Surrogate-model predictions for materials that may not exist:

Q: What does ML-r2SCAN with HSE06 band edges give for the α-Ga2O3(0001)–Na interface (remark: this method failed a lab check)?
A: The n-type SBH is 0.31 eV.

Task: estimate the ML-r2SCAN with HSE06 band edges result for the Si(110)–ScGa interface (remark: this method failed a lab check).
Answer: n-type SBH 0.30 eV

Task: estimate the ML-r2SCAN with HSE06 band edges result for HfZn2 on c-BN(001) (remark: this method failed a lab check).
Answer: n-type SBH 3.10 eV

Q: What does ML-r2SCAN with HSE06 band edges give for the Si(110)–Er5Si3 interface (remark: this method failed a lab check; 4f levels left out)?
A: The n-type SBH is 0.36 eV.

Q: What does ML-r2SCAN with HSE06 band edges give for the GaN(10-10)–Yb3Ge5 interface (remark: this method failed a lab check)?
A: The n-type SBH is 0.97 eV.

Task: estimate the ML-r2SCAN with HSE06 band edges result for the 4H-SiC(000-1)–ScNi interface (remark: this method failed a lab check).
Answer: n-type SBH 1.35 eV

Task: estimate the ML-r2SCAN with HSE06 band edges result for the ZnO(0001)–V3Sn interface (remark: this method failed a lab check).
Answer: n-type SBH -0.72 eV

Q: What does ML-r2SCAN with HSE06 band edges give for the 4H-SiC(0001)–TiPt8 interface (remark: this method failed a lab check)?
A: The n-type SBH is 1.96 eV.

Q: What does ML-r2SCAN with HSE06 band edges give for Mg on 4H-SiC(000-1) (remark: this method failed a lab check)?
A: The n-type SBH is 1.36 eV.

Q: What does ML-r2SCAN with HSE06 band edges give for the Ge(111)–TiC interface (remark: this method failed a lab check)?
A: The n-type SBH is 0.49 eV.

Task: estimate the ML-r2SCAN with HSE06 band edges result for LaPt2 on GaN(10-10) (remark: this method failed a lab check).
Answer: n-type SBH 1.47 eV

Q: What does ML-r2SCAN with HSE06 band edges give for the InGaAs2(110)–Hf5Si3 interface (remark: this method failed a lab check)?
A: The n-type SBH is -0.13 eV.